Compound	Symmetry	Theory	Product of resistivity and electron mean free path along the most favourable axis [×10⁻¹⁶ Ω m²]
monoclinic Ta<sub>3</sub>Mn<sub>5</sub>P<sub>4</sub> (tantalum manganese phosphide)	Pm	ML-r2SCAN meta-GGA	26.4
monoclinic Fe-Sn compound Fe<sub>5</sub>Sn	C2/m	ML-r2SCAN meta-GGA	10.3
hexagonal Mo-Ni-Ga compound Mo<sub>2</sub>Ni<sub>3</sub>Ga	P6<sub>3</sub>/mmc	ML-r2SCAN meta-GGA	11.8
tetragonal LaNiMgGe<sub>2</sub> (lanthanum nickel magnesium germanide)	P4/nmm	ML-r2SCAN meta-GGA	16.4
HfRhAs	Pnma	ML-r2SCAN meta-GGA	197
tetragonal SrY<sub>2</sub>Mg<sub>6</sub>Zn<sub>6</sub>Co<sub>2</sub>	P4/mmm	ML-r2SCAN meta-GGA	15.6
monoclinic Sc-Zn-Ag compound Sc<sub>8</sub>Zn<sub>9</sub>Ag<sub>7</sub>	C2/c	ML-r2SCAN meta-GGA	14.7
trigonal Ir-Pt-Mg compound IrPt<sub>2</sub>Mg<sub>6</sub>	P-31m	ML-r2SCAN meta-GGA	13.5
orthorhombic Ca-Ag-Zn compound Ca<sub>6</sub>Ag<sub>2</sub>Zn	Fmmm	ML-r2SCAN meta-GGA	14.0
tetragonal Ca-Mg-Ga compound CaMg<sub>2</sub>Ga<sub>2</sub>	I4/mmm	ML-r2SCAN meta-GGA	12.0
hexagonal Th-Rh-Ga compound ThRh<sub>6</sub>Ga<sub>4</sub>	P-6m2	ML-r2SCAN meta-GGA	15.7
tetragonal SrPtIn<sub>2</sub>Ge (strontium platinum indium germanide)	I4mm	ML-r2SCAN meta-GGA	15.1
orthorhombic Ca-Mg-Cu compound Ca<sub>2</sub>MgCu	Cmcm	ML-r2SCAN meta-GGA	12.6
trigonal Al-Pd compound Al<sub>2</sub>Pd	P-3m1	ML-r2SCAN meta-GGA	10.1
Sr2Mn3In4Ni2Ir	Pmm2	ML-r2SCAN meta-GGA	18.1
monoclinic Ti<sub>4</sub>Ta<sub>2</sub>C<sub>3</sub>P<sub>3</sub>	C2/c	ML-r2SCAN meta-GGA	18.8
rhombohedral Sc-Ir-Au-Zn compound Sc<sub>4</sub>IrAu<sub>2</sub>Zn	R-3m	ML-r2SCAN meta-GGA	12.5
hexagonal Sc<sub>3</sub>Sr<sub>3</sub>MnAs<sub>2</sub> (scandium strontium manganese arsenide)	P-62m	ML-r2SCAN meta-GGA	28.0
tetragonal Y-Pt-Os compound Y<sub>5</sub>Pt<sub>4</sub>Os	P4/mmm	ML-r2SCAN meta-GGA	11.2
monoclinic SbRu<sub>2</sub>Li<sub>6</sub>	C2/m	ML-r2SCAN+rVV10	12.4
Ta2Pt9Sb	P4/mmm	ML-r2SCAN meta-GGA	21.7
Y3Te13Pt2	Aem2	ML-r2SCAN meta-GGA	15.7
tetragonal Ti-Cu-Al compound TiCu<sub>2</sub>Al<sub>5</sub>	I4/mmm	ML-r2SCAN meta-GGA	13.6
tetragonal Ni-Pt-Ru compound NiPt<sub>2</sub>Ru	P4/mmm	ML-r2SCAN meta-GGA	5.87
NdAg2Si2	I4/mmm	ML-r2SCAN meta-GGA	19.1
tetragonal Ba-Pd-Ga compound BaPd<sub>4</sub>Ga<sub>2</sub>	P4<sub>2</sub>/mnm	ML-r2SCAN meta-GGA	11.5
tetragonal Ca-Pd-Ag compound CaPd<sub>2</sub>Ag	P4/mmm	ML-r2SCAN meta-GGA	14.9
tetragonal Zr<sub>6</sub>MgSi<sub>2</sub> (zirconium magnesium silicide)	P-4	ML-r2SCAN meta-GGA	18.2
hexagonal Er-Pt-Sn compound ErPtSn	P-62m	ML-r2SCAN meta-GGA	15.9
orthorhombic SrLaCuSi<sub>3</sub> (strontium lanthanum copper silicide)	Fmmm	ML-r2SCAN meta-GGA	19.3
tetragonal Rh-Sn compound RhSn<sub>4</sub>	I4/mmm	ML-r2SCAN meta-GGA	13.9
monoclinic Ca-Ni-Ir-Ga compound Ca<sub>2</sub>NiIr<sub>3</sub>Ga<sub>4</sub>	P2<sub>1</sub>/m	ML-r2SCAN meta-GGA	14.7